Learned estimates of DFT results for possibly hypothetical materials (not calculations):

Calculations on Na2La2Y3P3Se17 (P212121) with ML-r2SCAN and r2SCAN+rVV10 yield a static permittivity of 13.
Calculations on Li2SrGeS4 (I-42m, #121) with ML-r²SCAN yield a hole mass of 1.0 m_e.